Machine-learning estimates.

SnGe3Se4 (space group Pmn21) | ML-r2SCAN | shear modulus: 16.3 GPa
monolayer α-In2Se3 (tetrahedral indium down)/rhodium ditelluride | ML-r2SCAN+rVV10 with HSE06 band edges (remark: this method failed a lab check) | electron injection barrier: 0.99 eV
Na2SiWO6 (space group R3), V_O^{×}, O-rich growth conditions | ML-HSE06 | defect formation energy: 5.21 eV
calcium gallium oxide Ca2Ga2O5 (space group P1), (-112) facet, from the bulk band edges | ML-r2SCAN | ionization potential (IP): 6.05 eV
Cu2ZnGeS4 (space group Pmn21), Li_Zn, at the defect's most favorable μ limit | ML-r2SCAN with HSE06 band edges (remark: further charges may be stable) | defect formation energy with E_F halfway between the VBM and CBM: -0.05 eV
Tl3Zr in contact with a-HfO2 | ML-r2SCAN (remark: a learned potential made the glass; this method failed a lab check) | WF_eff: 3.64 eV
nickel titanium sulfide NiTi3S6 (space group P-31c), Ni–Ti antisite pair, charge: 0 | ML-r2SCAN | antisite pair formation energy (nearby sites): 0.89 eV
Pd3Sn(110) [Pm-3m] deposited on AgLaOS(001) [P4/nmm] | ML-r2SCAN+rVV10 with HSE06 band edges (remark: this method failed a lab check) | electron injection barrier: 1.51 eV
scandium lithium oxide ScLiO3 (space group Pnma) | ML-r2SCAN | hole mass: 2.24 m_e
bismuth(01-12) [R-3m] deposited on ruthenium diantimonide (010) [Pnnm] | ML-r2SCAN+rVV10 with HSE06 band edges (remark: this method failed a lab check) | electron injection barrier: -0.11 eV
CdCN3H6I3 (010) surface (space group Cc) | ML-r2SCAN+rVV10 | surface formation energy: 0.20 J m-2
Ca5Ta5Fe4P7 (space group R-3) | ML-r2SCAN | electrical resistivity at 300 K: 136 micro-ohm cm
β-Al1.5Ga0.5O3/β-Ga2O3 on β-Ga2O3(001) | an ML model of a dielectric-dependent hybrid + spin-orbit coupling (remark: this method failed a lab check) | conduction band offset (β-Ga2O3 relative to β-Al1.5Ga0.5O3): -1.27 eV
Ba-Ca-Bi compound Ba2CaBi2 (space group Cmc21), Li_Ca, at the defect's most favorable μ limit | ML-r2SCAN+rVV10 with HSE06 band edges (remark: further charges may be stable) | defect formation energy with E_F halfway between the VBM and CBM: 0.64 eV
fcc Co, isolated Zr solute atom | ML-r2SCAN | solution energy referenced to the solute's elemental chemical potential: 0.27 eV
Hg in Ta at 800 K | ML-r2SCAN | ΔG_seg at grain boundaries: -0.48 eV